non-crystalline Te75Ge13Si12
functional: ML-HSE06 hybrid DFT
remark: a learned potential made the glass
estimated gap without tail states: 1.4 eV

non-crystalline Te42S34Si12Sb7Ge5
functional: ML-HSE06 hybrid DFT
remark: a learned potential made the glass
estimated gap without tail states: 1.8 eV

non-crystalline Sb53Se43As4
functional: ML-r2SCAN+rVV10
remark: a learned potential made the glass
density: 5.5 g/cm³

HfPt4In(311) surface [F-43m]
functional: ML-r2SCAN meta-GGA
surface energy: 1.4 J/m2

FeSe2(010)/IrF3(01-12) interface
functional: ML-r2SCAN+rVV10 with HSE06 band edges
valence offset (film less substrate): 0.3 eV

Ag2InAlO4 [Pnnm], Al-on-Ag antisite, growth conditions most conducive to defect formation
functional: ML-r2SCAN with HSE06 band edges
remark: further charges may be stable
formation energy with Fermi level in mid gap: 4.3 eV

Ag3Al7 [P-1], (03-2) surface
functional: ML-r2SCAN meta-GGA
surface energy: 0.8 J/m2

Sc6AuGa3 [P21/m]
functional: ML-r2SCAN meta-GGA
energy of formation: -0.6 eV/atom

non-crystalline Te61As32Sr7
functional: ML-r2SCAN+rVV10
remark: a learned potential made the glass
density: 5.4 g/cm³

CaMgSe2 [R-3m]
functional: ML-G0W0 with spin-orbit coupling
estimated band gap: 3.9 eV

Sr2Ca6Ti4Al3Cu4 [P-4]
functional: ML-r2SCAN meta-GGA
energy of formation: -0.1 eV/atom

LaVO4 [P-1], Tb on La's site, in the growth that favours it most
functional: ML-r2SCAN with HSE06 band edges
remark: further charges may be stable
formation energy with Fermi level in mid gap: 0.3 eV

Mg17TlAl11 [Cm], (110) surface
functional: an ML model of the study of adsorption in HSE06+D4 (starting from r2SCAN's structures)
adsorption energy of OH by HSE06+D4: -1.7 eV

Y4PdZn [F-43m]
functional: ML-r2SCAN meta-GGA
energy of formation: -0.5 eV/atom

Ta4N5 [I4/m]
functional: ML-r2SCAN, quasi-harmonic to first order
mean linear thermal expansion at 300 K by r2SCAN: 6 10⁻⁶/K

Cmcm BaCu4S3(011) on I4/m Ba2CaWO6(101), fit 4
functional: ML-r2SCAN+rVV10 with HSE06 band edges
valence offset (film less substrate): 2.3 eV

Y2PtSe(0001) surface [R-3m]
functional: ML-r2SCAN meta-GGA
work function: 4.5 eV

non-crystalline As57Te22Se21
functional: ML-r2SCAN+rVV10
remark: a learned potential made the glass
Young's modulus: 19 GPa

non-crystalline SiO2-Al2O3-B2O3-TiO2 (molar ratio 66.2:17.8:9.6:6.4)
functional: ML-r2SCAN+rVV10
remark: a learned potential made the glass
density: 2.4 g/cm³

Al(001)/BaO(110) interface
functional: ML-r2SCAN+rVV10 with HSE06 band edges
electron barrier: 0.1 eV

YRh [Pm-3m], neutral Rh vacancy defect, rhodium chemical potential at its upper limit
functional: ML-r2SCAN meta-GGA
defect formation energy: 1.6 eV

Ba2SeF2 [I4/mmm]
functional: ML-HSE06 hybrid DFT
electronic permittivity: 3.7

interface of CaSnO3 with La0.5Bi0.5LuO3, strained to Ca0.5Pb0.5Zr0.5Hf0.5O3 (001)
functional: an ML model of a dielectric-dependent hybrid + SOC
remark: this method failed a lab check
hole barrier from the first layer into the second: -1.7 eV

Mg3Ga3B3As8 [Pmm2], single Ga ↔ Mg site swap, charge: 0
functional: ML-r2SCAN meta-GGA
energy to exchange two nearby atoms: 0.1 eV